Within ML-r2SCAN, Ni3VB2 (P6422) (remark: probably metallic, and in good metals electrons carry most of the heat) is found to have a minimum lattice thermal conductivity κ_min of 1.94 W/mK.